Surrogate-model predictions

We ran surrogate r2SCAN+rVV10 on Cu (111) on top of SnO2 (110) (remark: this method failed a lab check: work of separation) and found that its work of separation W_sep is 1.71 J m-2.
We ran surrogate r2SCAN+rVV10 on ZnSb2O6 (100) on top of MgTa2O6 (100) and found that its work of separation W_sep is 3.11 J m-2.
When the Ta-terminated Ta2B (001)–W (110) interface is calculated with surrogate r2SCAN+rVV10 (remark: this method has passed no lab check, and failed one on pairs that react), the work of separation W_sep is 5.88 J m-2.
We ran surrogate r2SCAN+rVV10 on CoGe (001) on top of AgLaOS (001) (remark: this method failed a lab check: work of separation) and found that its work of separation W_sep is 2.3 J m-2.
When CoGe (110) on top of SrRuO3 (010) is calculated with surrogate r2SCAN+rVV10, the work of separation W_sep is 2.5 J m-2.
We ran surrogate r2SCAN+rVV10 on Rb2HgO2 (001) on top of AgLaOS (102) and found that its work of separation W_sep is 0.45 J m-2.
We ran surrogate r2SCAN+rVV10 on Ir (111) on top of K2PdCl4 (100) (remark: this method failed a lab check: work of separation) and found that its work of separation W_sep is 0.36 J m-2.
When the α-cristobalite-type SiO2 (101)–Pd (001) interface is calculated with surrogate r2SCAN+rVV10 (remark: this method failed a lab check: a work of adhesion's change between two substrates), the work of separation W_sep is 0.37 J m-2.
We ran surrogate r2SCAN+rVV10 on I4/m Nb5Te4(100) on Fm-3m ZrC(100) and found that its work of separation W_sep is 0.35 J m-2.
We ran surrogate r2SCAN+rVV10 on K (110) on top of InF3 (01-12) (remark: this method failed a lab check: work of separation) and found that its work of separation W_sep is 2.02 J m-2.
When CoSi (100) on top of RuAs2 (101) is calculated with surrogate r2SCAN+rVV10 (remark: this method failed a lab check: work of separation), the work of separation W_sep is 2.9 J m-2.
We ran surrogate r2SCAN+rVV10 on SrGa4 (112) on top of Ir2P (100) and found that its work of separation W_sep is 3.9 J m-2.
We ran surrogate r2SCAN+rVV10 on TaSi2 (0001) on top of trigonal GeO2 (10-11) (remark: this method failed a lab check: work of separation) and found that its work of separation W_sep is 2.37 J m-2.
We ran surrogate r2SCAN+rVV10 on ZnGeAs2 (110) on top of RuGa2 (001) and found that its work of separation W_sep is 1.69 J m-2.
We ran surrogate r2SCAN+rVV10 on Fm-3m Mg2Si(110) on P-4m2 HgCdTe2(001) [zincblende (100)] and found that its work of separation W_sep is 0.73 J m-2.
When Pd (111) on top of Rb2HgO2 (001) is calculated with surrogate r2SCAN+rVV10 (remark: this method failed a lab check: work of separation), the work of separation W_sep is 0.43 J m-2.
When Ir3Ge7 (110) on top of Cu2GeTe3 (121) is calculated with surrogate r2SCAN+rVV10, the work of separation W_sep is 1.46 J m-2.
When Ti4O5 (100) on top of Ti2AlC (0001) is calculated with surrogate r2SCAN+rVV10, the work of separation W_sep is 3.06 J m-2.
We ran surrogate r2SCAN+rVV10 on Pnma NiSi(001) on Pm-3m YMg(100) and found that its work of separation W_sep is 3.37 J m-2.
We ran surrogate r2SCAN+rVV10 on P63/mmc Os(0001) on Pm-3m FeNi3(111) and found that its work of separation W_sep is 5.11 J m-2.
When Gd2BiO2 (101) on top of LuMg (110) is calculated with surrogate r2SCAN+rVV10, the work of separation W_sep is 1.88 J m-2.
We ran surrogate r2SCAN+rVV10 on CoGa (110) on top of RuIn3 (101) (remark: this method failed a lab check: work of separation) and found that its work of separation W_sep is 2.44 J m-2.
We ran surrogate r2SCAN+rVV10 on YB12 (111) on top of NiSb2 (010) and found that its work of separation W_sep is 1.73 J m-2.
When NbIr3 (110) on top of BiAlO3 (11-20) is calculated with surrogate r2SCAN+rVV10 (remark: this method failed a lab check: work of separation), the work of separation W_sep is 3.36 J m-2.
We ran surrogate r2SCAN+rVV10 on Cu3Al (001) on top of Ta2Si (112) and found that its work of separation W_sep is 3.92 J m-2.
We ran surrogate r2SCAN+rVV10 on LaPt2 (110) on top of Li2AgSb (110) (remark: this method failed a lab check: work of separation) and found that its work of separation W_sep is 1.8 J m-2.
We ran surrogate r2SCAN+rVV10 on wurtzite CuI (0001)B on top of RbDyS2 (0001) and found that its work of separation W_sep is 0.26 J m-2.
We ran surrogate r2SCAN+rVV10 on ZrSiSe (001) on top of SrTe (100) (remark: this method failed a lab check: work of separation) and found that its work of separation W_sep is 0.33 J m-2.
When P63/mmc Tc(10-11) on Cm ScAl3N4(010) [wurtzite (11-20)] is calculated with surrogate r2SCAN+rVV10 (remark: this method failed a lab check: work of separation), the work of separation W_sep is 2.73 J m-2.
When Ca (111) on top of CoSi2 (111) is calculated with surrogate r2SCAN+rVV10, the work of separation W_sep is 3.08 J m-2.
We ran surrogate r2SCAN+rVV10 on Zr (10-11) on top of CuAl (10-1) and found that its work of separation W_sep is 3.33 J m-2.
When PtS (101) on top of RbAlF4 (001) is calculated with surrogate r2SCAN+rVV10, the work of separation W_sep is 0.14 J m-2.